Calculated results with some random noise added

Compound & System & Method & Complex binding energy with E_F at the valence band's top [eV] \\
\hline
B4 ZnO & nearest-neighbor pair of magnesium in place of one zinc atom and gallium at a zinc site & approximate HSE06 & -0.04 \\